| formula | space group | system | theory | remark | (+/0) defect level above the top of the valence band [eV] |
|---|---|---|---|---|---|
| SnIn<sub>2</sub>CdP<sub>4</sub> | I-42m | In-on-Cd antisite defect | ML-DD-RSH-CAM | further charges may be stable | 1.3 |
| CrPO<sub>4</sub> | Cmcm | interstitial H atom | ML-DD-RSH-CAM | further charges may be stable | 4.0 |
| Cs<sub>2</sub>UO<sub>9</sub>P<sub>2</sub> | Pmmn | interstitial H atom | ML-HSE | further charges may be stable | 2.9 |
| Ta12GaFe3N24 | P1 | Pd on N's site | ML-HSE | further charges may be stable | 1.4 |
| VZn<sub>2</sub>N<sub>3</sub> | Cmc2<sub>1</sub> | interstitial H atom | ML-DD-RSH-CAM | further charges may be stable | 2.0 |
| AcI3 | R-3 | Nb on Ac's site | ML-r²SCAN+rVV10 with HSE06 band edges | further charges may be stable | 1.4 |
| Dy3CuSiS7 | P6_3 | point defect Mn(Cu) | ML-HSE | further charges may be stable; 4f levels left out | 2.3 |
| LaAs<sub>3</sub>O<sub>9</sub> | C2/m | F on the O site | ML-r²SCAN with HSE06 band edges | further charges may be stable | 3.3 |
| GaInO<sub>3</sub> | R-3 | F on the O site | ML-HSE | further charges may be stable | 3.4 |
| ordered Hg<sub>0.75</sub>Cd<sub>0.25</sub>S | I-42m | F on the S site | ML-r²SCAN+rVV10 with HSE06 band edges | further charges may be stable | 0.8 |
| VTbO<sub>4</sub> | I4<sub>1</sub>/a | vacancy on the vanadium sublattice | ML-HSE | further charges may be stable; 4f levels left out | 2.2 |
| C<sub>9</sub>H<sub>8</sub>Br<sub>2</sub>O<sub>3</sub> | P2<sub>1</sub> | Cl on the O site | ML-HSE | further charges may be stable | 1.9 |